| compound | symmetry | functional | mean interband ε2 from 800 to 2500 nm |
|---|---|---|---|
| Sr4Fe7Al6 | Im-3m | ML-r2SCAN | 32 |
| Ta$_{7}$Sc$_{5}$ | No. 65 | ML-r2SCAN | 46 |